Properties predicted by machine learning

CsBa3Cd2Ag4P5 in Cm, at 300 K | ML-DFT-r2SCAN | 50% thermal conductivity accumulation frequency: 31.7 cm⁻¹
CuTi2S4 in P3m1 | ML-r²SCAN+rVV10 | minimum principal-axis bare plasma energy ħω_p,min: 0.87 eV
ZrTaN3 in R3c | ML-r²SCAN+SOC | spin splitting ΔCB: 91.8 meV
In0.875Ga0.125As0.4375Sb0.5625/In0.25Al0.75As on InAs(001) | ML-HSE06+SOC | estimated Eg(second layer): 1.28 eV
Gd2CF in R-3m | ML-r²SCAN+rVV10 | magnetic moment: 0.619 μB per atom
PrB2O4I in P4/mmm | ML-DFT-r2SCAN | vibrational Helmholtz free energy at 298 K: 64 meV per atom
Sr5Te4S in Immm | ML-r²SCAN+rVV10 shifted to the HSE06 gap | ideal solar cell efficiency for a 0.5 μm thick absorber with direct absorption only: 3.3 %
Zn4CuReTcAgSn4 in Fddd | ML-DFT-r2SCAN | cell volume per atom: 18.5 Å3/atom